Machine-learning estimates, not calculations

a rhombohedral RbHoSe₂(112̄0)/cubic KZnF₃(100) stack was studied in estimated r²SCAN+rVV10, where its separation work equals 0.9 J/m2. Within estimated r²SCAN+rVV10, a tetragonal BaAu₂O₄(100)/rhombohedral B₆As(011̄2) stack is found to have a separation work of 3.6 J/m2. Within estimated r²SCAN+rVV10, a tetragonal Pd₄S(110)/CdSb-type ZnAs(010) stack (remark: this method failed a lab check: work of separation) is found to have a separation work of 2.6 J/m2. a rhombohedral Ti₅Al₂C₃(0001)/hexagonal BaAg₅(0001) stack was studied in estimated r²SCAN+rVV10, where its separation work equals 3.1 J/m2. Within estimated r²SCAN+rVV10, Os(0001)/AlPO₄(101̄2) (remark: this method failed a lab check: a work of adhesion's change between two substrates) is found to have an ideal work of separation (W_sep) of 1 J/m2. a tetragonal Ba₂Nb₅O₉(001)/trigonal ZrTe₂(0001) stack was studied in estimated r²SCAN+rVV10, where its separation work equals 1.1 J/m2. an orthorhombic Ti₉Se₂(100)/cubic FeNi₃(110) stack was studied in estimated r²SCAN+rVV10, where its separation work equals 5 J/m2. an orthorhombic CuTe(001)/rock-salt KI(110) stack was studied in estimated r²SCAN+rVV10 (remark: this method failed a lab check: work of separation), where its separation work equals 0.2 J/m2.